Crystal; Space group; Case; Functional; Remark; Result
Ga8SbAs7; Pmm2; -; ML-r2SCAN+rVV10; -; G 45.8 GPa
BaTiO3; C2221; fluorine incorporated on the oxygen sublattice (F_O), in the growth environment that most promotes this defect; ML-r2SCAN with HSE06 band edges; further charges may be stable; defect formation energy E^f for a mid-gap Fermi level -1.73 eV
Al0.875Ga0.125As0.5Sb0.5/Al0.6875Ga0.3125As0.25Sb0.75 interface on InP(110); -; -; ML-HSE06+SOC; this method failed a lab check; conduction band offset Ec(Al0.6875Ga0.3125As0.25Sb0.75) − Ec(Al0.875Ga0.125As0.5Sb0.5) -0.05 eV
GaN(100) [F-43m]/BiS2(10-1) [C2/m]; -; -; ML-r2SCAN+rVV10; this method failed a lab check; work of separation W_sep 2.68 J m-2